Machine-learning estimates for known or invented materials (not simulated directly).

We ran ML-DFT (r2SCAN) on ordered Ba3Mo0.5W1.5N6 in No. 76 and found that its electronic permittivity by r2SCAN is 5.53.

We ran ML-DFT (r2SCAN) on Pa and Ti on each other's sites in AlPaTiO6 in P-31c (charge: 0) and found that its energy to exchange two nearby atoms is 1.58 eV.

When S incorporated on the F sublattice (SF) in ordered Ba0.25Sr0.75F2 in No. 221 is calculated with ML-hybrid DFT (HSE06) (remark: further charges may be stable), the transition level above valence band (+1/0) is 3.50 eV.

When Ti9Al6Cu20Si20 in P2/m is calculated with ML-r²SCAN, quasi-harmonic to first order, the mean linear thermal expansion at 300 K by r2SCAN is 11.7 10⁻⁶/K.

We ran ML-DFT (r2SCAN) on a (01-12)-oriented surface of C2Fe3Zr2 in No. 164 and found that its surface energy is 1.96 J/m2.

When a (11-20)-oriented surface of CInTiV in No. 164 is calculated with ML-DFT-PBEsol, the work function is 3.81 eV.

When RhTe2 on AlGaAs2(110) is calculated with ML-r²SCAN with HSE06 band edges (remark: this method failed a lab check), the electron barrier is 1.04 eV.

When Pm-3m PrMg(100) on a F-43m InP(110) substrate is calculated with ML-r²SCAN+rVV10 (remark: this method failed a lab check), the work of separation is 2.32 J/m².

When aluminum containing dissolved oxygen at 400 kelvin is calculated with ML-DFT (r2SCAN), the free energy of segregation to grain boundaries is -0.37 eV.

We ran ML-r²SCAN with HSE06 band edges on HfGa3/diamond(100) (remark: this method failed a lab check) and found that its electron barrier is 4.04 eV.

We ran ML-DFT (r2SCAN) on Ca2CuAuGe2 in P3m1 and found that its bulk modulus is 65 GPa.

We ran ML-DFT (r2SCAN) on a stack with a mixed oxide of strontium (50%) and titanium (50%) between amorphous SiO2 and amorphous HfO2 (remark: a learned potential made the glass; this method failed a lab check; the HfO2 is largely crystalline) and found that its threshold shift is -0.628 V.

We ran ML-GW (G0W0@r²SCAN) on K4Se2O6·4H2O in No. 9 and found that its estimated band gap is 7.57 eV.

We ran ML-DFT (r2SCAN) on Cr4CuO3 in No. 123 and found that its bulk modulus is 147 GPa.

When amorphous Si81Y19 oxynitride with 32% N is calculated with an ML model of a learned potential, the density is 3.12 g/cm³.

We ran ML-HSE06 + SOC on the InxAl1−xP (x = 0.875)/GaAs0.75P0.125Sb0.125 heterojunction, strained to Ge (110) (remark: this method failed a lab check) and found that its electron barrier from the first layer into the second is 0.02 eV.

We ran ML-r²SCAN+rVV10 on Fm-3m Rh(110) on a R-3m RbLaSe2(10-14) substrate, fit 2 (remark: this method failed a lab check) and found that its work of separation is 1.77 J/m².

When Sb(0001) in contact with YSi(010) (CrB structure) is calculated with ML-r²SCAN+rVV10 (remark: this method failed a lab check), the work of separation is 1.24 J/m².

When W on Ta's site in Ca2Ta2O7 in C2/m is calculated with ML-r²SCAN with HSE06 band edges (remark: further charges may be stable), the transition level above valence band (0/-1) is 5.28 eV.

When Sr2CoSi2O7 in C2/c is calculated with ML-hybrid DFT (HSE06), the electronic permittivity is 2.86.

When Pt3Sn(111) in contact with Y2SiO5(001) (X2 oxyorthosilicate structure) is calculated with ML-r²SCAN+rVV10 (remark: this method failed a lab check), the work of separation is 1.10 J/m².

When Im-3m Fe(110) on P21 Te2O5(001) is calculated with ML-r²SCAN+rVV10 with HSE06 band edges (remark: this method failed a lab check), the electron barrier is 0.75 eV.

When As incorporated on the Se sublattice (AsSe) in Na2PtSe2 in No. 36 is calculated with ML-DD-RSH-CAM (remark: further charges may be stable), the transition level above valence band (0/-1) is 1.39 eV.

We ran ML-DFT (r2SCAN) on crystalline MoPd on amorphous SiO2 (remark: a learned potential made the glass) and found that its unrelaxed work of separation is 1.00 J/m².

When Cu4Pd4V in No. 139 is calculated with ML-DFT (r2SCAN), the shear modulus is 61 GPa.

When As14Cs2In9RbTe3 in No. 9 is calculated with ML-DFT (r2SCAN), the electronic permittivity by r2SCAN is 10.3.

We ran ML-r²SCAN with HSE06 band edges on La on Cd's site in Cu2CdGeSe4 in I-42m (in the growth that favours it most) (remark: further charges may be stable) and found that its formation energy with Fermi level in mid gap is 1.39 eV.

We ran ML-hybrid DFT (HSE06) on Mg2SeO in I-42d and found that its electronic permittivity is 3.79.

We ran ML-r²SCAN+rVV10 on a (102)-oriented surface of ordered Mg0.25Zn0.75Se in No. 121 and found that its surface energy is 0.56 J/m2.

When P21/c Ba2Bi2O5(011) covered by Pnma Co2Si(101) is calculated with ML-r²SCAN+rVV10 with HSE06 band edges (remark: this method failed a lab check), the electron barrier is 0.81 eV.

We ran ML-PBE0 on Ba3CaO4 in P42/m and found that its static permittivity is 34.5.

When Ir(111) in contact with NaCl(001) (rock salt structure) is calculated with ML-r²SCAN+rVV10 (remark: this method failed a lab check), the work of separation is 0.47 J/m².